Please note that all values here are machine-learned estimates of the indicated method's results, not actual calculations or measurements. Some random noise has been added.

Question: For the Cd(0001)/V-ended VB2(0001) interface after the addition of B at an areal density of 7.4 nm^-2 (remark: not checked against measurements), what is the work of separation in ML-estimated r2SCAN? Answer: 1.8 J m⁻².
Within the ML-estimated r2SCAN+rVV10 approximation, the work of adhesion (energy per area to part the interface into relaxed surfaces, leaving the impurity where the energy is lower) for Sn(100) deposited over H impurities at 8.6e14 cm⁻² on MoB2(10-14) (remark: this method has passed no lab check, and failed one on pairs that react) takes the value 0.74 J m⁻².
ML-estimated r2SCAN+rVV10 | the Cu(001)/ZrO2-ended BaZrO3(001) interface after the addition of 5.7e14 Cl atoms per square centimetre (remark: this method failed a lab check: a work of adhesion's change between two substrates) | relaxed interfacial work of separation | 0.6 J m⁻²
For the relaxed separation work for TaSi2(0001) coated with Cu(111), with N impurities at 2.5e14 cm⁻² at the boundary (remark: this method has passed no lab check, and failed one on pairs that react), the ML-estimated r2SCAN+rVV10 value is 2.60 J m⁻².
Turning to Pb(001) bonded to WO2(111) with N at 1.44 monolayer coverage in between (remark: not checked against measurements), the ML-estimated r2SCAN relaxed work of separation (impurity left on the energetically preferred surface) amounts to 0.4 J m⁻².
Going by ML-estimated r2SCAN, the work of separation (relaxed, with the impurity staying on whichever surface gives the lower energy) for the Au(001)/AlF3(01-12) stack with N at 1/3 monolayer coverage between the layers (remark: not checked against measurements) should be about 0.19 J m⁻².
Based on ML-estimated r2SCAN, the film-substrate work of separation (including relaxation, with the impurity remaining on the surface where it is more stable) for Al3Sc(111) on TiSi(001) with Cl at 5.7 atoms per nm² where the two meet (remark: not checked against measurements) is estimated at 0.6 J m⁻².
Estimated relaxed separation work for Mg(0001) bonded to Ti-ended Ti2AlN(0001) with 0.92 ML of F in between (remark: not checked against measurements) (ML-estimated r2SCAN): 0.2 J m⁻².
Within the ML-estimated r2SCAN approximation, the interfacial work of separation (both surfaces relaxed, impurity retained by the one that binds it more strongly) for Ru(0001)/β-silicon nitride-type Si3N4(10-10) with Mg at 0.29 monolayer coverage between film and substrate (remark: not checked against measurements) takes the value about 2.8 J m⁻².
Question: For Bi(0001) in contact with Ta-ended Ta2AlC(0001) across an interface containing O at a dose of 8.2e14 cm^-2 (remark: not checked against measurements), what is the interfacial work of separation (both surfaces relaxed, impurity retained by the one that binds it more strongly) in ML-estimated r2SCAN? Answer: 0.35 J m⁻².
System: a film of Pt(001) on ZrSiO4(100) with Al impurities at 1.2e15 cm⁻² at the interface (remark: this method failed a lab check: a work of adhesion's change between two substrates); functional: ML-estimated r2SCAN+rVV10; relaxed adhesion energy (work per area to split the interface, minimized over which surface keeps the impurity): 1.9 J m⁻².
According to ML-estimated r2SCAN+rVV10, the separation energy per unit area (after relaxation, impurity kept on the side that minimizes the energy) for the Co(0001)/BaO(001) boundary decorated with H impurities at 3.9e14 cm⁻² (remark: this method failed a lab check: a work of adhesion's change between two substrates) equals 1.0 J m⁻².
The ML-estimated r2SCAN value of the interfacial work of separation (both surfaces relaxed, impurity retained by the one that binds it more strongly) for MoN-ended MoN(11-20) covered first with an amount of Ti equivalent to 3/4 ML and then with Au(111) (remark: not checked against measurements) is 3.94 J m⁻².
Going by ML-estimated r2SCAN, the work of separation for the Rh(111)/Sr-ended SrHfO3(101) boundary decorated with a sheet density of 7.5e14 H atoms per cm² (remark: not checked against measurements) should be 0.9 J m⁻².
As for the Ag(111)/baddeleyite-type ZrO2(111) interface after the addition of Si impurities at 4.0e14 cm⁻² (remark: this method failed a lab check: a work of adhesion's change between two substrates), the relaxed separation energy per unit area with ML-estimated r2SCAN+rVV10 comes out at 0.94 J m⁻².
For Ir(111)/TiN(110) with C at 11.1 atoms per nm² between film and substrate (remark: not checked against measurements), the ML-estimated r2SCAN work of separation is about 3.71 J m⁻².
The predicted relaxed separation work for Ni(001) in contact with N-ended ε-TaN-type TaN(11-21) across an interface containing 8.6 atoms/nm² of N (remark: not checked against measurements), using ML-estimated r2SCAN, is 2.2 J m⁻².
